Machine-learning estimates for materials that may not exist (not calculations)

Compound, Symmetry, Case, Functional, Remark, Transition level above valence band (+1/0) [eV]
Zn2SnSe4, I-4, vanadium-for-Zn substitution, ML-HSE06, further charges may be stable, 1.16
GaFe2Si4O12, Pnnm, Fe interstitial (Fe_{i}), ML-HSE06, further charges may be stable, 2.03
Ag2CdSiSe3S, Cm, Sb on Se's site, ML-HSE06, further charges may be stable, 0.25
Ra4Si2Ge3MoO14, P-1, F on O's site, ML-HSE06, further charges may be stable, 1.78